None of the values below was calculated or measured; each is a machine-learned estimate of what the named method would yield. Some random noise has been added.

For an interstitial S atom at the interface that Si(110) forms with Ta₅B₆ (remark: an idealized interface), the segregation energy per atom (most stable interface position minus a position inside the semiconductor) at the surrogate DFT (r2SCAN) level of theory is about -2.0 eV.
Within surrogate DFT (r2SCAN), the energy of segregation (dopant at the optimal interface site minus dopant in the semiconductor) for La on Si(111) with Se on the Si sublattice at the interface (remark: an idealized interface) comes to about -0.89 eV.
Note on the S interstitial at the amorphous TiZrO₄/Ge(001) interface (remark: an idealized interface; a learned potential made the glass): interfacial dopant segregation energy with surrogate DFT (r2SCAN) is about -1.6 eV.
Our surrogate DFT (r2SCAN) estimate of the interface segregation energy for a single Cr interstitial at the junction of Hf₂Pd and Si(001) (remark: an idealized interface) is -2.6 eV.
Using surrogate hybrid DFT (HSE06), we find that the association energy (neutral pair from neutral constituents, positive = bound) for vanadium substituting for zirconium complexed with an interstitial nitrogen atom in monoclinic zirconia is 3.84 eV.
Question: For the W(110)/Co2Si-structured Ni₂Si(210) interface after the addition of 13.7 B atoms per square nanometre (remark: not checked against measurements), what is the work of separation (relaxed, with the impurity staying on whichever surface gives the lower energy) in surrogate DFT (r2SCAN)? Answer: 3.2 J m-2.
Within surrogate hybrid DFT (HSE06), the interstitial trapping energy for interstitial Sc bound to a vacancy whose nearest neighbours include one C in Si (remark: all defects neutral) comes to 5.1 eV.
The complex binding energy (energy released on pairing) for neutral defects obtained with surrogate hybrid DFT (HSE06) for the Crᵢ–Ptᵢ complex in zinc-blende SiGe (F-43m, an ordered alloy) is about 1.01 eV.
Density functional theory with surrogate hybrid DFT (HSE06) puts the overall cluster binding energy (all species neutral, positive when more stable than the fully separated parts) for a single Sn2ZnV defect in diamond-cubic Ge (Fd-3m) at 2.3 eV.
